Estimates for ideal, clean interfaces

Q: What does estimated r2SCAN+rVV10 give for monoclinic Ga2O3(100) covered by GaO2H(100)?
A: The separation work is 0.6 J/m2.

Q: What does estimated r2SCAN+rVV10 give for Fm-3m YSe(100) on F-43m VFeSb(100) (remark: this method failed a lab check: work of separation)?
A: The separation work is 2.2 J/m2.

Task: estimate the estimated r2SCAN+rVV10 result for Pt5Se4(001) covered by CoAl(110).
Answer: separation work 2.1 J/m2

Task: estimate the estimated r2SCAN+rVV10 result for Fm-3m PtIn2(111) on P-3m1 CaMg2Sb2(0001) (remark: this method failed a lab check: work of separation).
Answer: separation work 1.5 J/m2

Task: estimate the estimated r2SCAN+rVV10 result for Zr5Al3C(0001) covered by Al(111).
Answer: separation work 2.9 J/m2

Q: What does estimated r2SCAN+rVV10 give for LaYO3(001) covered by Cr(100) (remark: this method failed a lab check: work of separation)?
A: The separation work is 1.6 J/m2.

Task: estimate the estimated r2SCAN+rVV10 result for TiNiSn(110) covered by KZnF3(100).
Answer: separation work 1.4 J/m2

Task: estimate the estimated r2SCAN+rVV10 result for Ir(100) covered by TaSi2(0001).
Answer: separation work 5.7 J/m2